Estimates for ideal, clean interfaces

| compound | method | remark | result |
|---|---|---|---|
| I-42d AgInSe2(110) on I-42d CdSnAs2(110) | ML-r2SCAN+rVV10 | - | work per unit area to separate the interface into two free surfaces 1.1 J m⁻² |
| TbZn(110) [Pm-3m] grown on Co2Al9(011) [P21/c] | ML-r2SCAN+rVV10 | - | work per unit area to separate the interface into two free surfaces 2.5 J m⁻² |
| AgAuF4(110) [I4/mcm] grown on RbF(100) [Fm-3m] | ML-r2SCAN+rVV10 | - | work per unit area to separate the interface into two free surfaces 0.5 J m⁻² |
| HfIr3(111) [Pm-3m] grown on Al2O3(0001) [R-3c] | ML-r2SCAN+rVV10 | this method failed a lab check: work of separation | work per unit area to separate the interface into two free surfaces 2.2 J m⁻² |
| Ta(110) on VSi2(0001) (C40 structure) | ML-r2SCAN+rVV10 | this method has passed no lab check, and failed one on pairs that react | reversible work per unit area to separate the interface into two free surfaces 5 J m⁻² |
| Fm-3m Th(100) on Pnnm PtGe2(110) | ML-r2SCAN+rVV10 | - | work per unit area to separate the interface into two free surfaces 2.8 J m⁻² |
| LaRhO3(001) [Pnma] grown on Co3O4(110) [Fd-3m] | ML-r2SCAN+rVV10 | - | work per unit area to separate the interface into two free surfaces 2.7 J m⁻² |
| CoSi2(110) [Fm-3m] grown on LaAlO3(01-12) [R-3c] | ML-r2SCAN+rVV10 | this method failed a lab check: work of separation | work per unit area to separate the interface into two free surfaces 1.5 J m⁻² |